Machine-learning estimates, not calculations

## alpha-quartz silicon(IV) oxide, O-site vacancy complexed with a K interstitial defect (V_{O}–K_{i})
ML-estimated HSE06 hybrid DFT results
binding energy (positive if they attract) (v_O(+2) + K_i(+1) → v_O–K_i(+3)): -1.18 eV

## bixbyite indium sesquioxide [Ia-3, no. 206], Be substituting for In complexed with Ga substituting for In (BeIn–GaIn)
surrogate HSE06 hybrid DFT results
binding energy (positive if they attract) (between neutral defects): 0.12 eV

## monoclinic HfO2 [P21/c], N on O's site next to interstitial vanadium (V, which isn't a vacancy)
ML-HSE06 hybrid DFT results
binding energy (positive if they attract) (N_O(-1) + vanadium_i(+3) → N_O–vanadium_i(+2)): 1.63 eV

## monoclinic ZrO2 [P21/c], Nb on Zr's site next to interstitial Be
ML-HSE06 hybrid DFT results
binding energy (positive if they attract) (Nb_Zr(0) + Be_i(+2) → Nb_Zr–Be_i(+2)): 0.21 eV

## cuprite (dicopper oxide), Na substituting for Cu complexed with a H interstitial defect (Na_{Cu}–H_{i})
ML-HSE06 hybrid DFT results
binding energy (positive if they attract) (Fermi level at mid-gap): 0.19 eV

## wurtzite gallium mononitride, Ca substituting for Ga complexed with a Fe interstitial defect (Ca_{Ga}–Fe_{i})
ML-predicted HSE06 hybrid DFT results
binding energy (positive if they attract) (between neutral defects): 3.04 eV

## zinc-blende GaAs [F-43m], interstitial K next to interstitial N
estimated HSE06 hybrid DFT results
binding energy (positive if they attract) (K_i(+1) + N_i(0) → K_i–N_i(+1)): 0.34 eV

## wurtzite beryllium monoxide [P63mc, no. 186], Sc substituting for Be complexed with a N interstitial defect (Sc_{Be}–N_{i})
ML-estimated HSE06 hybrid DFT results
binding energy (positive if they attract) (Sc_Be(-1) + N_i(-3) → Sc_Be–N_i(-4)): 0.66 eV

## zinc-blende SiGe [F-43m], B on Ge's site next to interstitial Na, an ordered alloy
estimated HSE06 hybrid DFT results
binding energy (positive if they attract) (Fermi level at the conduction band's bottom): 0.29 eV

## 2H-WSe2 [P63/mmc], F on Se's site next to W on Se's site
ML-estimated HSE06 hybrid DFT results
binding energy (positive if they attract) (F_Se(+1) + W_Se(0) → F_Se–W_Se(+1)): 0.14 eV

## wurtzite ZnO [P63mc], Al on Zn's site next to Y on Zn's site
estimated HSE06 hybrid DFT results
binding energy (positive if they attract) (between neutral defects): -0.42 eV

## diamond cubic Si [Fd-3m], Sn on Si's site next to interstitial vanadium (V, which isn't a vacancy)
ML-HSE06 hybrid DFT results
binding energy (positive if they attract) (between neutral defects): 0.12 eV